Estimated by a model fitted to DFT

formula & symmetry & system & functional & remark & result \\
\hline
HZO & Pc & complex formed by the O self-interstitial and an interstitial Cu atom, an ordered alloy & ML-predicted hybrid DFT (HSE06) & - & E_bind (positive means attraction) for neutral pair from neutral constituents 3.75 eV \\
beta-Ga2O3 & C2/m & Ba on Ga's site next to Sc on Ga's site & ML-estimated hybrid DFT (HSE06) & shallow levels aren't counted & acceptor ionization energy (0/-) 1.28 eV \\
monoclinic HfO2 & P21/c & Nb on Hf's site next to interstitial Li & ML-predicted hybrid DFT (HSE06) & - & E_bind (positive means attraction) for Nb_{Hf}^{•} + Li_{i}^{•} → (Nb_{Hf}–Li_{i})^{••} -0.09 eV \\
α-quartz germanium dioxide & - & complex formed by an interstitial Cu atom and Fe on the Ge site & surrogate hybrid DFT (HSE06) & - & E_bind (positive means attraction) for Fermi energy at the conduction band edge 0.04 eV \\
bixbyite indium oxide & Ia-3 & N_{i} diffusion, charge state -1 & ML-predicted DFT (r2SCAN) & - & migration barrier 1.73 eV \\
gallium nitride & - & complex formed by an interstitial Li atom and an interstitial H atom & ML-estimated hybrid DFT (HSE06) & shallow levels aren't counted & (2+/0) thermodynamic transition level below the conduction band edge 0.99 eV \\
anatase titanium dioxide & I41/amd & Se_{i} diffusion, charge state +6 & ML-predicted hybrid DFT (HSE06) & - & migration barrier 2.39 eV \\
zinc-blende boron nitride & - & complex formed by Ti on the B site and As on the N site & ML-hybrid DFT (HSE06) & - & E_bind (positive means attraction) for neutral pair from neutral constituents 0.12 eV \\
2H-molybdenum disulfide & - & complex formed by an interstitial Na atom and P on the S site & surrogate hybrid DFT (HSE06) & - & E_bind (positive means attraction) for neutral pair from neutral constituents 2 eV \\
zinc-blende GaAs & F-43m & Ca on Ga's site next to Cu on Ga's site & ML-predicted hybrid DFT (HSE06) & shallow levels aren't counted & (-/2-) thermodynamic transition level above the valence band edge 0.45 eV \\
sinoite (disilicon dinitride oxide) & - & complex formed by Cl on the O site and Ag on the Si site & ML-estimated hybrid DFT (HSE06) & - & E_bind (positive means attraction) for Fermi energy at the conduction band edge -0.18 eV \\
diamond cubic Si & Fd-3m & N on Si's site next to interstitial Fe & ML-hybrid DFT (HSE06) & shallow levels aren't counted & (+/0) thermodynamic transition level above the valence band edge 0.44 eV \\
IGZO & P2/m & complex formed by an O-site vacancy and P on the Zn site, an ordered alloy & ML-predicted hybrid DFT (HSE06) & - & E_bind (positive means attraction) for neutral pair from neutral constituents 0.29 eV \\
4H-silicon carbide & - & complex formed by Te on the C site and B on the C site & surrogate hybrid DFT (HSE06) & shallow levels aren't counted & (+/-) thermodynamic transition level above the valence band edge 2.74 eV \\
2H-tungsten diselenide & P63/mmc & complex formed by the Se self-interstitial and Re on the W site & ML-hybrid DFT (HSE06) & - & E_bind (positive means attraction) for Fermi energy at mid-gap 0.21 eV \\
germanium & - & complex formed by Ga at a substitutional site and F at a substitutional site & ML-hybrid DFT (HSE06) & - & E_bind (positive means attraction) for F_{Ge}^{•} + Ga_{Ge}′ → (F_{Ge}–Ga_{Ge})^{×} 1.08 eV \\
monoclinic zirconia & P21/c & Pd_{i} diffusion, charge state +1 & ML-predicted DFT (r2SCAN) & - & migration barrier 2.71 eV \\
rhombohedral lanthanum aluminate & R-3c & complex formed by an interstitial H atom and Sn on the Al site & ML-predicted hybrid DFT (HSE06) & - & E_bind (positive means attraction) for neutral pair from neutral constituents 2.3 eV \\
β-Si3N4 & P63/m & Li on Si's site next to Mn on Si's site & surrogate hybrid DFT (HSE06) & shallow levels aren't counted & (-/2-) thermodynamic transition level above the valence band edge 1.94 eV \\
alpha-quartz SiO2 & P3221 & P on Si's site next to S on O's site & ML-estimated hybrid DFT (HSE06) & shallow levels aren't counted & (+/-) thermodynamic transition level above the valence band edge 5.55 eV \\
ZnO & P63mc & Ti migration by the vacancy mechanism, wurtzite, on Zn's site, paired with a vacancy of Zn, charge 0 & ML-estimated DFT (r2SCAN) & - & migration barrier 1.46 eV \\
bcc tantalum & Im-3m & migration of the Li_{Ta}–V_{Ta} pair & ML-predicted DFT (r2SCAN) & - & migration barrier 0.82 eV \\
BAs & F-43m & Ge migration by the interstitial mechanism, zinc-blende, charge +2 & surrogate DFT (r2SCAN) & - & migration barrier 1.91 eV \\
ceria (CeO2) & Fm-3m & Si on Ce's site next to interstitial Mn & ML-hybrid DFT (HSE06) & - & E_bind (positive means attraction) for Si_{Ce}^{×} + Mn_{i}^{×} → (Si_{Ce}–Mn_{i})^{×} 1.25 eV \\
sapphire (alumina) & - & complex formed by Fe on the Al site and F on the O site & ML-predicted hybrid DFT (HSE06) & - & E_bind (positive means attraction) for Fermi energy at mid-gap 0.65 eV \\
zinc-blende GaP & F-43m & As on Ga's site next to a vacancy of Ga & surrogate hybrid DFT (HSE06) & - & E_bind (positive means attraction) for Fermi energy at mid-gap 1.78 eV \\
zircon-type ZrSiO4 & I41/amd & As_{i} diffusion, charge state +1 & estimated DFT (r2SCAN) & - & migration barrier 0.55 eV \\
aluminum nitride & - & complex formed by Ti on the Al site and Mn on the Al site & ML-predicted hybrid DFT (HSE06) & - & E_bind (positive means attraction) for Mn_{Al}′ + Ti_{Al}′ → (Mn_{Al}–Ti_{Al})′′ -0.28 eV \\
ZnTe & F-43m & S migration by the vacancy mechanism, zinc-blende, on Te's site, paired with a vacancy of Te, charge +2 & ML-DFT (r2SCAN) & - & migration barrier 1.41 eV \\
HfSiO4 & I41/amd & P on Si's site next to Se on O's site & ML-predicted hybrid DFT (HSE06) & - & E_bind (positive means attraction) for neutral pair from neutral constituents 1.09 eV \\
magnesium oxide & - & complex formed by Zr on the Mg site and Sn on the Mg site & surrogate hybrid DFT (HSE06) & - & E_bind (positive means attraction) for neutral pair from neutral constituents 0.76 eV \\
WC-type tantalum nitride & P-6m2 & migration of the Na_{N}–V_{N} pair & ML-DFT (r2SCAN) & - & migration barrier 4.24 eV \\